crystal & space group & functional & bulk resistivity times mean free path along the axis where the product is largest [×10⁻¹⁶ Ω m²] \\
\hline
CaAuGa$_3$ & Cmmm & ML-DFT-r2SCAN & 20.0 \\
Sr$_2$Ca$_2$Ga$_2$Cu & Pmmm & ML-r2SCAN+rVV10 & 61 \\
NiCuCd$_2$ & P4/nmm & ML-DFT-r2SCAN & 10.7 \\
Y$_4$InCo$_2$Pt$_8$ & P4/nmm & ML-DFT-r2SCAN & 42.2 \\
Ac$_2$NiGe$_2$ & C2/m & ML-DFT-r2SCAN & 69 \\
V$_3$Ru$_4$Ga & Pmmm & ML-DFT-r2SCAN & 27.6 \\
BaCa$_2$Ag$_2$Sn$_2$ & R$\bar{3}$m & ML-DFT-r2SCAN & 226 \\
CeGd$_3$Sb$_4$ & Pmmn & ML-r2SCAN+rVV10 & 129 \\
Ca2ScRhPbO8 & Cmmm & ML-DFT-r2SCAN & 222 \\
HfZr2AgN & P4/mmm, No. 123 & ML-DFT-r2SCAN & 16.7 \\
RbCo$_{16}$Sn$_2$ & P$\bar{3}$m1 & ML-DFT-r2SCAN & 45.8 \\
Pt$_2$Zr$_3$Au & P4/mmm & ML-DFT-r2SCAN & 13.0 \\
Cu$_2$GaSb & I4/mmm & ML-DFT-r2SCAN & 10.4 \\
Au7Hf2 & P-31m & ML-DFT-r2SCAN & 18.0 \\
Sr$_8$Bi$_5$As & I$\bar{4}$ & ML-r2SCAN+rVV10 & 42.9 \\
Mn$_2$CoPd$_2$ & I4/mmm & ML-DFT-r2SCAN & 26.5 \\
Zn6GaAl & P4/mmm & ML-DFT-r2SCAN & 7.3 \\
Pr$_4$ZrSc$_4$S$_3$N$_4$ & Cmmm & ML-DFT-r2SCAN & 34.7 \\
Ca3LaGe8 & R3m & ML-DFT-r2SCAN & 31.6 \\
Nb$_4$Ru$_5$Ga & P4/mmm & ML-DFT-r2SCAN & 48.2 \\
Hf3Bi2Te2 & C2/m & ML-r2SCAN+rVV10 & 64 \\
BaCo$_2$ & I4$_1$/amd & ML-DFT-r2SCAN & 119 \\
La$_2$AgHN & P2$_1$/m & ML-DFT-r2SCAN & 47.7 \\
Sr$_3$Ti$_2$Ni$_2$Sn$_3$Ge$_6$ & P6$_3$/mmc & ML-DFT-r2SCAN & 85 \\
Ir$_2$GaSi & P4/mmm & ML-DFT-r2SCAN & 14.9 \\
Ba$_7$Ag$_2$Zn$_2$ & Imm2 & ML-DFT-r2SCAN & 58 \\
Hf$_2$Mg$_5$Sn$_{20}$Rh$_3$ & I422 & ML-DFT-r2SCAN & 35.7 \\
Ba$_{14}$Ca$_3$Ga$_{11}$Si$_9$ & P2$_1$/m & ML-DFT-r2SCAN & 303 \\
TaIr$_5$Mo$_4$ & P4/mmm & ML-DFT-r2SCAN & 13.1 \\
Nb$_2$CuSi & P4/mmm & ML-DFT-r2SCAN & 13.5 \\
ScFe$_2$Si$_2$ & P$\bar{6}$ & ML-DFT-r2SCAN & 60 \\
Sc$_7$Si$_4$Ge$_3$Pt$_3$Rh$_6$ & Cm & ML-DFT-r2SCAN & 61 \\